{"formula": "amorphous Ga–Si–As–Se (9 at.% Ga, 5 at.% Si, 48 at.% As and 38 at.% Se)", "xc": "an ML model of a learned potential", "mass density (ρ) [g cm⁻³]": 4.34}
{"formula": "amorphous Ge–Te–Se (32 at.% Ge, 34 at.% Te and 34 at.% Se)", "xc": "an ML model of a learned potential", "mass density (ρ) [g cm⁻³]": 4.71}
{"formula": "amorphous Ge-Y-O-N (cation ratio Ge:Y = 94:6, N/(N+O) = 0.12)", "xc": "an ML model of a learned potential", "mass density (ρ) [g cm⁻³]": 3.60}
{"formula": "amorphous Sr-Si-Sc-O-N (cation ratio Sr:Si:Sc = 54:41:5, N/(N+O) = 0.34)", "xc": "an ML model of a learned potential", "mass density (ρ) [g cm⁻³]": 3.86}
{"formula": "amorphous Ga–Ge–Si–S (9 at.% Ga, 5 at.% Ge, 16 at.% Si and 70 at.% S)", "xc": "an ML model of a learned potential", "mass density (ρ) [g cm⁻³]": 2.06}
{"formula": "amorphous Si25As7Sb16S52", "xc": "an ML model of a learned potential", "mass density (ρ) [g cm⁻³]": 2.56}
{"formula": "amorphous Ge26As10Se64", "xc": "an ML model of a learned potential", "mass density (ρ) [g cm⁻³]": 4.01}
{"formula": "amorphous Ga–Ge–Si–Se (14 at.% Ga, 14 at.% Ge, 12 at.% Si and 60 at.% Se)", "xc": "an ML model of a learned potential", "mass density (ρ) [g cm⁻³]": 4.11}
{"formula": "amorphous As89Ta6Sc5 oxynitride with 20% N", "xc": "an ML model of a learned potential", "mass density (ρ) [g cm⁻³]": 4.23}
{"formula": "amorphous silicon yttrium titanium oxide (Y/(Si+Y+Ti) = 0.07, Ti/(Si+Y+Ti) = 0.06)", "xc": "an ML model of a learned potential", "mass density (ρ) [g cm⁻³]": 2.36}
{"formula": "amorphous Ga–Ge–Te–Se (12 at.% Ga, 34 at.% Ge, 12 at.% Te and 42 at.% Se)", "xc": "an ML model of a learned potential", "mass density (ρ) [g cm⁻³]": 4.82}
{"formula": "amorphous Si-Mg-La-O-N (cation ratio Si:Mg:La = 87:9:4, N/(N+O) = 0.22)", "xc": "an ML model of a learned potential", "mass density (ρ) [g cm⁻³]": 2.69}